Surrogate-model predictions

Ag(111) in contact with Ca-ended orthorhombic perovskite-type CaZrO<sub>3</sub>(010); ML-predicted r²SCAN+rVV10 (remark: this method failed a lab check: a work of adhesion's change between two substrates); work of interfacial separation per unit area: 0.82 J/m2
cubic SrF<sub>2</sub>(110) with a monoclinic Bi<sub>2</sub>In<sub>4</sub>S<sub>9</sub>(001) overlayer; ML-predicted r²SCAN+rVV10; interface separation energy: 0.75 J/m2
cubic HgF<sub>2</sub>(111) with a tetragonal Ti<sub>4</sub>O<sub>5</sub>(101) overlayer; ML-predicted r²SCAN+rVV10 (remark: this method failed a lab check: work of separation); interface separation energy: 4.83 J/m2
cubic V<sub>3</sub>Sb(111) with a cubic Mo(111) overlayer; ML-predicted r²SCAN+rVV10; interface separation energy: 4.89 J/m2
Pm-3m Ti3InN(100) on F-43m GaAs(110); ML-predicted r²SCAN+rVV10 (remark: this method failed a lab check: work of separation); interface separation energy: 2.08 J/m2
Ag2BaSnSe4 (010) [I222] deposited on BaS3 (100) [P-421m]; ML-predicted r²SCAN+rVV10; interface separation energy: 0.49 J/m2
I4/mmm MoSi2(101) on P63/mmc Mg(10-11); ML-predicted r²SCAN+rVV10; interface separation energy: 2.19 J/m2
Ni(111) in contact with orthorhombic perovskite-type CaTiO<sub>3</sub>(001); ML-predicted r²SCAN+rVV10 (remark: this method failed a lab check: a work of adhesion's change between two substrates); work of interfacial separation per unit area: 1.28 J/m2
tetragonal TbPO<sub>4</sub>(100) with a tetragonal TbVO<sub>4</sub>(110) overlayer; ML-predicted r²SCAN+rVV10; interface separation energy: 0.88 J/m2
R-3 Mo3Te4(10-11) on Fm-3m BaTe(100); ML-predicted r²SCAN+rVV10 (remark: this method failed a lab check: work of separation); interface separation energy: 0.62 J/m2
Pnma CaZrO3(010) on F-43m GaP(110); ML-predicted r²SCAN+rVV10; interface separation energy: 1.13 J/m2
Ni(111) on BeAl2O4(101) (olivine structure); ML-predicted r²SCAN+rVV10 (remark: this method failed a lab check: a work of adhesion's change between two substrates); work of interfacial separation per unit area: 1.43 J/m2
F-43m YPtSb(110) on R-3m SrZrN2(10-14); ML-predicted r²SCAN+rVV10; interface separation energy: 1.09 J/m2
rhombohedral RbErO<sub>2</sub>(0001) with a trigonal Sc<sub>2</sub>C(0001) overlayer; ML-predicted r²SCAN+rVV10 (remark: this method failed a lab check: work of separation); interface separation energy: 0.38 J/m2
Cmcm Zr3AlN(021) on Fm-3m CoSi2(111); ML-predicted r²SCAN+rVV10; interface separation energy: 3.77 J/m2
cubic Mo<sub>3</sub>Si(100) with a cubic LaPb<sub>3</sub>(100) overlayer; ML-predicted r²SCAN+rVV10; interface separation energy: 2.78 J/m2